Estimates, from a fitted model

# ML-estimated linear thermal expansion coefficient [10⁻⁶/K]; ML-estimated Debye temperature [K]; ML-estimated bulk modulus [GPa]; ML-estimated thermal conductivity [W/(m K)]; ML-estimated atomic volume Ω [Å³]
CeFe9In2 12.2 310 114 8.6 14.79
FeGd₃O₆ 9.1 400 148 3.56 13.84
Pt₂TiY₄O₉F₆ 9.6 380 127 2.03 12.56
Fe₀.₀₂Co₁.₉₈O₃ 8.7 580 222 13.2 9.09
AgRbBr₂O₆ 42.0 200 22.4 0.76 17.27
KCrIr2O6 (C2/c) 8.6 340 124 5.2 12.49
O₀.₇₂Te₀.₂₈ 10.5 330 51 4.93 13.60
Nb₀.₇₅₇₃Ti₀.₀₀₇₇B₂ 6.5 870 260 63 9.10
beryllium phosphide (Be₃P₂) 8.6 750 98 19.6 12.79
CdKAs (P4/nmm, no. 129) 24.4 220 31.3 2.35 27.4
Cd₀.₈₆Mg₀.₁₄ 28.6 190 48.5 69 21.4
Pb₀.₇₇Cd₀.₂₃Te 20.5 170 40.2 0.91 32.7
CsGe3I7 32.3 120 13.3 0.394 39.5
manganese monobromide (MnBr) 25.6 180 23.1 2.43 24.3
Pd₁₃Nb 11.9 290 198 33.3 14.81
Hf0.97Er0.03C2 7.7 490 210 19.6 11.20